ML estimates.

Within ML-r²SCAN+rVV10, cubic Ag1 Cs7 Pb8 (#205) is found to have a shear modulus μ of 5.2 GPa.